# Properties predicted by machine learning for real and hypothetical materials

- amorphous Si83Ta17 oxynitride with 20% N: ML-DFT (r2SCAN) (remark: a learned potential made the glass) formation energy -2.5 eV/atom
- Pt(001) deposited on Ta3N5(011): ML-r2SCAN+rVV10 with HSE06 band edges electron barrier 0.6 eV